ML-HSE06 with spin-orbit coupling where it matters, over all directions predicts that orthorhombic BaO4Rh2 in Pnma has a conduction-band effective mass of 1.03 m_0.

ML-HSE06+SOC predicts that the junction between SiSn (Sn content 12.5%) and SiSn (Sn content 9.375%) (substrate: Si0.96Ge0.04(001)) (remark: this method failed a lab check) has a CBO (Si0.90625Sn0.09375 − Si0.875Sn0.125) of 0.00 eV.

ML-DFT (r2SCAN) gives a film of Ti5Te4 on O-terminated diamond(110) a specific interface energy γi of -3.85 J m-2.

ML-r2SCAN with HSE06 band edges gives F on O's site in Ba2ScTaO6 in Fm-3m (remark: further charges may be stable) a transition level ε(+1/0) measured from the VBM of 4.58 eV.